A fitted model's guesses for materials that may not exist.

When CoAl5 (I4/mcm) is calculated with ML-r2SCAN meta-GGA, the σ_abs/V for a small spherical nanoparticle in water at λ = 700–1350 nm is 3.09 μm²/μm³.

We ran ML-r2SCAN meta-GGA on Y4GaSe2Te (P2/m) and found that its σ_abs/V for a small spherical nanoparticle in water at λ = 700–1350 nm is 10.9 μm²/μm³.

We ran ML-r2SCAN meta-GGA on tetragonal CaCu₂GaGe (I4̄m2) and found that its σ_abs/V for a small spherical nanoparticle in water at λ = 700–1350 nm is 5.04 μm²/μm³.

We ran ML-r2SCAN+rVV10 on orthorhombic Te₆Pb₁₅Se₄O₂ (Imm2) and found that its σ_abs/V for a small spherical nanoparticle in water at λ = 700–1350 nm is 2.22 μm²/μm³.